The numbers that follow are not calculations or measurements: all are machine-learned estimates of what the specified method would give. Some random noise has been added.

Estimated segregation energy per atom (most stable interface position minus a position inside the semiconductor) for the scandium interstitial where Pt (fcc) meets Si (111) (remark: an idealized interface) (ML-r²SCAN): about -3.90 eV.
Going by ML-r2SCAN+rVV10, the film-substrate work of separation (including relaxation, with the impurity remaining on the surface where it is more stable) for the Y (0001)/ε-TaN-structured TaN (101̄1) stack with 3.6 atoms of fluorine per square nanometre between the layers (remark: this method has passed no lab check, and failed one on pairs that react) should be 3.08 J/m2.
When a substitutional Sr atom complexed with a Ni interstitial defect in silicon is treated with ML-HSE06, the binding energy for neutral defects (positive if bound) is 2.37 eV.
In the case of the RhSi (FeSi type)/Ge (001) heterointerface hosting one nitrogen atom in an interstitial position (remark: an idealized interface), the segregation energy from ML-r²SCAN is about -2.6 eV.
ML-r2SCAN+rVV10 | Rh (111) bonded to LiTaO₃ (101̄0) with hydrogen impurities at 2.1e14 cm⁻² in between (remark: this method failed a lab check: a work of adhesion's change between two substrates) | relaxed work of adhesion | 1.25 J/m2
If ML-HSE06 is used for the S_Se substitutional defect adjacent to the Ge_Mo substitutional defect in 1L-MoSe₂, the resulting pair dissociation energy (energy needed to split the neutral pair into isolated neutral defects) is about 0.09 eV.
The ML-r2SCAN+rVV10 prediction for the work of separation (relaxed separated slabs minus the joined interface, per unit area, with the impurity on its preferred side) of the Al₃Sc (111)/TiSi (001) interface after the addition of 9.9e14 nitrogen atoms per square centimetre (remark: this method has passed no lab check, and failed one on pairs that react) is about 1.5 J/m2.
Within the ML-r²SCAN approximation, the impurity-modified work of separation for Mo (110) on La₂SiO₅ (1̄01) with fluorine at an areal density of 3.5 nm^-2 between them (remark: not checked against measurements) takes the value 1.0 J/m2.
For the neutral-interstitial binding energy for an extra molybdenum atom between lattice sites trapped by a vacancy decorated with three As on adjacent substitutional sites in diamond-cubic Ge (Fd-3m), the ML-HSE06 value is 2.4 eV.
We report the ML-HSE06 pair binding energy (neutral pair from neutral constituents, isolated defects minus complex) for a nearest-neighbor Sb(Si)–As(O) pair in tetragonal hafnium silicate (I41/amd) as about 4.3 eV.
ML-r²SCAN predicts the relaxed separation work (lower of the values for leaving the impurity on the film or on the substrate) for the Sc (0001)/Ta-ended Ta₂B (001) junction incorporating 3/4 ML of fluorine (remark: not checked against measurements) to be 1.9 J/m2.
We consider interstitial Ni next to interstitial vanadium in cubic Sc2O3 (Ia-3), for which the ML-HSE06 E_bind (positive means attraction) for neutral pair from neutral constituents is 0.7 eV.
For the binding energy Eb for neutral defects (energy cost of separating the pair) for the La_{Hf}–Ge_{Hf} center in hafnon (hafnium silicate), the ML-HSE06 value is about 0.9 eV.
